Surrogate-model predictions

We ran estimated r2SCAN+rVV10 on a Pnnm CrB4(100)/Fm-3m Co2MnGa(110) stack and found that its work per unit area to separate the interface into two free surfaces is 4.6 J m⁻².

When a Fm-3m Li2S(110)/Cmcm Sr2Ta2O7(010) stack is calculated with estimated r2SCAN+rVV10, the work per unit area to separate the interface into two free surfaces is 1.1 J m⁻².

When Ibam Ti6Ge5(010) on P63/mmc Nd(0001) is calculated with estimated r2SCAN+rVV10, the work per unit area to separate the interface into two free surfaces is 2.6 J m⁻².

We ran estimated r2SCAN+rVV10 on a Pm-3n Nb3Te(100)/Pbcn Rh2O3(100) stack (remark: this method failed a lab check: work of separation) and found that its work per unit area to separate the interface into two free surfaces is 4.6 J m⁻².

When Pm-3m Sr3SnO(110) on Ibam Ba2ZnSb2(010) is calculated with estimated r2SCAN+rVV10 (remark: this method failed a lab check: work of separation), the work per unit area to separate the interface into two free surfaces is 0.6 J m⁻².

When a P6_3/mmc LaSeF(10-10)/Fm-3m RbF(100) stack is calculated with estimated r2SCAN+rVV10, the work per unit area to separate the interface into two free surfaces is 0.4 J m⁻².

We ran estimated r2SCAN+rVV10 on a Fm-3m SrO(100)/P3_121 GeO2(10-11) stack and found that its work per unit area to separate the interface into two free surfaces is 1.5 J m⁻².

When a Fm-3m ScB12(111)/P6/mmm YCu5(0001) stack is calculated with estimated r2SCAN+rVV10, the work per unit area to separate the interface into two free surfaces is 5.3 J m⁻².

We ran estimated r2SCAN+rVV10 on a R-3c LaAlO3(11-20)/I4_1/amd TiO2(101) stack and found that its work per unit area to separate the interface into two free surfaces is 1.4 J m⁻².

When a P6_3/mcm Hf5Si3(10-10)/Aem2 Bi2TeO5(100) stack is calculated with estimated r2SCAN+rVV10 (remark: this method failed a lab check: work of separation), the work per unit area to separate the interface into two free surfaces is 3.4 J m⁻².

We ran estimated r2SCAN+rVV10 on a P6_3/mcm Ti5Si3(10-10)/P-4m2 InGaSb2(100) [zincblende (110)] stack (remark: this method failed a lab check: work of separation) and found that its work per unit area to separate the interface into two free surfaces is 2.3 J m⁻².

When F-43m BAs(110) on Pm-3m Ca3BiN(110) is calculated with estimated r2SCAN+rVV10, the work per unit area to separate the interface into two free surfaces is 1 J m⁻².

When a R-3m MoB2(01-12)/R-3m NiCl2(0001) stack is calculated with estimated r2SCAN+rVV10 (remark: this method failed a lab check: work of separation), the work per unit area to separate the interface into two free surfaces is 0.7 J m⁻².

We ran estimated r2SCAN+rVV10 on a Fm-3m RbBr(100)/P2_12_12_1 ZnO2H2(101) stack and found that its work per unit area to separate the interface into two free surfaces is 0.3 J m⁻².

When a P3_121 BeF2(10-11)/F-43m GaAs(110) stack is calculated with estimated r2SCAN+rVV10, the work per unit area to separate the interface into two free surfaces is 0.3 J m⁻².

We ran estimated r2SCAN+rVV10 on a Pnma Ni2Si(001)/Fm-3m Na2O(111) stack (remark: this method failed a lab check: work of separation) and found that its work per unit area to separate the interface into two free surfaces is 1.1 J m⁻².

When a P4/mmm Sr2Nb5O9(001)/Fdd2 Y3Ge5(001) stack is calculated with estimated r2SCAN+rVV10, the work per unit area to separate the interface into two free surfaces is 1.2 J m⁻².

We ran estimated r2SCAN+rVV10 on a C2/m NbTe2(20-1)/F-43m InSb(110) stack (remark: this method failed a lab check: work of separation) and found that its work per unit area to separate the interface into two free surfaces is 0.3 J m⁻².

We ran estimated r2SCAN+rVV10 on a R-3m As(0001)/Pm-3n V3Sb(110) stack and found that its work per unit area to separate the interface into two free surfaces is 3.9 J m⁻².

We ran estimated r2SCAN+rVV10 on a Cmcm Pd3Te2(010)/P4/mmm CoPt(100) stack and found that its work per unit area to separate the interface into two free surfaces is 3.3 J m⁻².

We ran estimated r2SCAN+rVV10 on a Pm-3m LiTl(110)/P6_3/mmc MgMoN2(10-10) stack (remark: this method failed a lab check: work of separation) and found that its work per unit area to separate the interface into two free surfaces is 1.4 J m⁻².

When a P-6m2 LiPd(10-11)/P6_3/mmc BaNiO3(11-20) stack is calculated with estimated r2SCAN+rVV10 (remark: this method failed a lab check: work of separation), the work per unit area to separate the interface into two free surfaces is 1.8 J m⁻².

When a Fm-3m NiSi2(111)/R-3m RbDyO2(10-11) stack is calculated with estimated r2SCAN+rVV10 (remark: this method failed a lab check: work of separation), the work per unit area to separate the interface into two free surfaces is 0.6 J m⁻².

We ran estimated r2SCAN+rVV10 on an Ia-3 Dy2O3(110)/P2/c InTaO4(110) stack and found that its work per unit area to separate the interface into two free surfaces is 3 J m⁻².

We ran estimated r2SCAN+rVV10 on a P4/mmm NbRu(110)/Fm-3m CoO(100) stack (remark: this method failed a lab check: work of separation) and found that its work per unit area to separate the interface into two free surfaces is 1.9 J m⁻².

We ran estimated r2SCAN+rVV10 on a P4_2/mnm NiF2(100)/Pnma LaGaO3(100) stack and found that its work per unit area to separate the interface into two free surfaces is 1.8 J m⁻².

We ran estimated r2SCAN+rVV10 on Sc(0001) on MgCO3(10−14) (calcite structure) (remark: this method failed a lab check: a work of adhesion's change between two substrates) and found that its reversible work per unit area to separate the interface into two free surfaces is 1 J m⁻².

We ran estimated r2SCAN+rVV10 on an I4/mmm Ba2ZrO4(001)/F-43m VFeSb(100) stack and found that its work per unit area to separate the interface into two free surfaces is 1.5 J m⁻².

We ran estimated r2SCAN+rVV10 on a P4/nmm NdOBr(001)/I4/mmm Bi2O2Se(112) stack and found that its work per unit area to separate the interface into two free surfaces is 0.3 J m⁻².

We ran estimated r2SCAN+rVV10 on a Pm-3m YB6(111)/P6_3/mmc NiSb(10-10) stack and found that its work per unit area to separate the interface into two free surfaces is 0.8 J m⁻².

We ran estimated r2SCAN+rVV10 on P-3m1 ZrTe2(0001) on Pnma Pt2Ge3(201) and found that its work per unit area to separate the interface into two free surfaces is 0.6 J m⁻².

When P63/mmc MoSe2(0001) on P-3m1 MgBe2N2(10-11) is calculated with estimated r2SCAN+rVV10, the work per unit area to separate the interface into two free surfaces is 0.4 J m⁻².